Estimated by a model fitted to DFT

Pm-3m YPt3(110)/R-3c AlF3(11-20); ML-predicted r2SCAN+rVV10 (remark: this method failed a lab check: work of separation); work of separation (WoS) 1.1 J/m^2
Fd-3m NdPt2(111) on P-31m Ta2N(0001); ML-predicted r2SCAN+rVV10; work of separation (WoS) 4.2 J/m^2
Fm-3m Al(111)/I4/mmm Ba4Sb2O(001); ML-predicted r2SCAN+rVV10 (remark: this method failed a lab check: work of separation); work of separation (WoS) 0.9 J/m^2
P-3m1 CaMg2As2(10-11)/P-3m1 Ag2BaS2(10-11); ML-predicted r2SCAN+rVV10; work of separation (WoS) 1.2 J/m^2
P42/mnm CoF2(101)/P-3m1 MgI2(0001); ML-predicted r2SCAN+rVV10; work of separation (WoS) 0.3 J/m^2
Pm-3n Nb3Ge(100)/R-3c LaAlO3(01-12); ML-predicted r2SCAN+rVV10 (remark: this method failed a lab check: work of separation); work of separation (WoS) 2.6 J/m^2
N-ended Ta2N(−12−11) with a V(110) overlayer; ML-predicted r2SCAN+rVV10 (remark: this method has passed no lab check, and failed one on pairs that react); interfacial cleavage energy 4.7 J/m^2
P63/mmc Ru(0001)/R-3m RbLaS2(0001); ML-predicted r2SCAN+rVV10 (remark: this method failed a lab check: work of separation); work of separation (WoS) 0.4 J/m^2